# Predictions of a model fitted to DFT for possibly hypothetical materials

Nb10H14N8O4S2 (space group #14); ML-r2SCAN+rVV10; energy separation to the next conduction band 0.1 eV
K8LiAg7TeS28 (space group #14); ML-r2SCAN+rVV10; energy separation to the next conduction band 0.0 eV
NbSbO5 (space group #14); ML-DFT (r2SCAN); energy separation to the next conduction band 0.2 eV
Zn3LaRhO6 (space group #167); ML-DFT (r2SCAN); energy separation to the next conduction band 0.2 eV
C17H18ClNO (space group #2); ML-r2SCAN+rVV10; energy separation to the next conduction band 0.1 eV
Sr2CaSbS6I2F3 (space group #12); ML-r2SCAN+rVV10; energy separation to the next conduction band 0.5 eV
Ba3La2MoO9 (space group P-3m1); ML-DFT (r2SCAN); energy separation to the next conduction band 0.1 eV
Sn32H40Mo2O4 (space group #63); ML-r2SCAN+rVV10; energy separation to the next conduction band 0.1 eV
Si6H4KTaO3 (space group #14); ML-r2SCAN+rVV10; energy separation to the next conduction band 0.0 eV
CsGeBrH2 (space group #11); ML-r2SCAN+rVV10; energy separation to the next conduction band 0.3 eV
Cs2WO(O2)F4 (space group #36); ML-r2SCAN+rVV10; energy separation to the next conduction band 0.0 eV
Sc4Ag6Pb3O15 (space group #12); ML-DFT (r2SCAN); energy separation to the next conduction band 1.4 eV
CsNaAc2O4 (space group Cmcm); ML-DFT (r2SCAN); energy separation to the next conduction band 0.4 eV
SrAg2F4 (space group #139); ML-r2SCAN+rVV10; energy separation to the next conduction band 3.8 eV
Tl2CF6 (space group #225); ML-DFT (r2SCAN); energy separation to the next conduction band 0.8 eV
LaBiOSe2 (space group P4/nmm); ML-r2SCAN+rVV10; energy separation to the next conduction band 0.0 eV
gallium oxide bromide (space group #59); ML-r2SCAN+rVV10; energy separation to the next conduction band 1.9 eV
Zn3O(SeO4)2 (space group #11); ML-DFT (r2SCAN); energy separation to the next conduction band 1.3 eV
K6Rb3Co5O16 (space group #119); ML-DFT (r2SCAN); energy separation to the next conduction band 0.0 eV
Mg2HgSeS2 (space group #36); ML-r2SCAN+rVV10; energy separation to the next conduction band 1.0 eV
Sr2LaZn2TaO8 (space group #123); ML-DFT (r2SCAN); energy separation to the next conduction band 0.7 eV
CsLiIn2F8 (space group #148); ML-r2SCAN+rVV10; energy separation to the next conduction band 2.6 eV
Ag3VTe4 (space group P-43m); ML-DFT (r2SCAN); energy separation to the next conduction band 0.0 eV
Li2MgGeTe4 (space group #121); ML-r2SCAN+rVV10; energy separation to the next conduction band 2.2 eV
C14H12Br2O8 (space group #2); ML-r2SCAN+rVV10; energy separation to the next conduction band 0.3 eV
Tl4PbS4 (space group P21/c); ML-r2SCAN+rVV10; energy separation to the next conduction band 0.1 eV
KNaH2F4 (space group #166); ML-DFT (r2SCAN); energy separation to the next conduction band 3.5 eV
Cs2ThMo3O12 (space group #58); ML-DFT (r2SCAN); energy separation to the next conduction band 0.0 eV
Mg2NiSnF8 (space group #10); ML-DFT (r2SCAN); energy separation to the next conduction band 0.3 eV
ZnSiSb2 (space group I-42d); ML-DFT (r2SCAN); energy separation to the next conduction band 0.0 eV
Zn8TeS7 (space group F-43m); ML-DFT (r2SCAN); energy separation to the next conduction band 1.0 eV
Cs4RbK3F8 (space group #166); ML-DFT (r2SCAN); energy separation to the next conduction band 0.5 eV